Estimated by a model fitted to DFT

When Zr in interstitial configuration, q = +2 in 4H-SiC is calculated with surrogate r2SCAN, the diffusion barrier is 2.33 eV.